Estimates, from a fitted model

# ML-estimated volume per atom [Å³]; ML-estimated highest optical phonon frequency [THz]; ML-estimated modulus of elasticity [gigapascals]; ML-estimated bulk modulus [GPa]
Cs2RhAs2 | 33.4 9.88 28 20.3
GdSe2O9 | 14.90 29.3 56 47.0
Ge₃Si₂As₆O₂₅ | 12.88 31.4 110 63
Sn₉KTe₂ | 30.7 4.52 42 35.4
Sb₃IHg₃Se₂Br₁₀ | 31.9 6.92 20 16.4
TlCsBr₄ | 38.9 6.07 12 10.4
In₂Tl₃ScTe₃S₃ | 28.3 9.69 40 30.2
NbCuBrO3 | 15.83 24.4 71 47.7
CuRbCO₃F | 13.73 45.6 61 44.8
Mg₂TeO₃F₂ | 12.37 22.1 110 73
MoH₄C₆Se₂Cl₂ | 15.57 99.0 17 12.3
K₂NiO₈P₂Sr | 13.72 33.6 90 62
AlLiCs₂C₆O₆ | 15.48 59.9 47 36.5
Ni8Bi8IO | 20.7 10.0 61 61
Zn0.7Eu0.3Sm2S4 (I-42m) | 22.1 10.4 90 73
In6P4PbBr6 | 29.0 10.5 33 26.2